ML estimates for known or invented materials (not calculations).

Fm-3m SnTe (110)/P41212 MgAs4 (101) interface | ML-r2SCAN+rVV10 with HSE06 band edges | valence-band offset (film minus the substrate): 0.72 eV